Machine-learning estimates, not calculations

Task: estimate the ML-predicted r²SCAN+rVV10 result for TiPtGe(100) with a bcc tungsten(110) overlayer (remark: this method failed a lab check: work of separation).
Answer: ideal work of separation (W_sep) 3.92 J m⁻²

Task: estimate the ML-predicted r²SCAN+rVV10 result for Bi2Te2Se(0001) with an AgScSe2(10-10) overlayer.
Answer: ideal work of separation (W_sep) 0.28 J m⁻²

Task: estimate the ML-predicted r²SCAN+rVV10 result for Pd3B(001) with a Ti2AlC(0001) overlayer.
Answer: ideal work of separation (W_sep) 4.39 J m⁻²

Task: estimate the ML-predicted r²SCAN+rVV10 result for manganese telluride (0001) with a lithium antimonide (111) overlayer.
Answer: ideal work of separation (W_sep) 0.61 J m⁻²

Q: What does ML-predicted r²SCAN+rVV10 give for Pm-3m SmRh(110) on P-6m2 WN(10-10)?
A: The ideal work of separation (W_sep) is 2.67 J m⁻².

Q: What does ML-predicted r²SCAN+rVV10 give for YPt2(100) with a LaRu2(100) overlayer?
A: The ideal work of separation (W_sep) is 4.13 J m⁻².

Task: estimate the ML-predicted r²SCAN+rVV10 result for lithium zinc nitride (110) with a rhombohedral copper aluminum oxide (01-12) overlayer.
Answer: ideal work of separation (W_sep) 0.91 J m⁻²

Q: What does ML-predicted r²SCAN+rVV10 give for BiTi8O7(010) with a TaNi2(001) overlayer?
A: The ideal work of separation (W_sep) is 2.89 J m⁻².

Q: What does ML-predicted r²SCAN+rVV10 give for zirconium trialuminide (001) with a dicobalt boride (101) overlayer?
A: The ideal work of separation (W_sep) is 4.21 J m⁻².

Q: What does ML-predicted r²SCAN+rVV10 give for Fddd TiGe2(111) on Fm-3m InTe(111)?
A: The ideal work of separation (W_sep) is 0.99 J m⁻².

Task: estimate the ML-predicted r²SCAN+rVV10 result for gallium phosphide (100) with a LuMg(100) overlayer (remark: this method failed a lab check: work of separation).
Answer: ideal work of separation (W_sep) 4.02 J m⁻²

Q: What does ML-predicted r²SCAN+rVV10 give for P6/mmm YB2(10-11) on I4/mcm CoSn2(101)?
A: The ideal work of separation (W_sep) is 1.98 J m⁻².

Q: What does ML-predicted r²SCAN+rVV10 give for titanium monoselenide (10-10) with a tungsten carbide (11-20) overlayer?
A: The ideal work of separation (W_sep) is 2.93 J m⁻².

Task: estimate the ML-predicted r²SCAN+rVV10 result for tungsten diboride (0001) with a CoGa3(111) overlayer.
Answer: ideal work of separation (W_sep) 4.12 J m⁻²

Task: estimate the ML-predicted r²SCAN+rVV10 result for MgRh2O4(100) with a titanium nitride (100) overlayer (remark: this method failed a lab check: work of separation).
Answer: ideal work of separation (W_sep) 3.33 J m⁻²

Q: What does ML-predicted r²SCAN+rVV10 give for tungsten disilicide (001) with a tantalum hemicarbide (0001) overlayer?
A: The ideal work of separation (W_sep) is 4.88 J m⁻².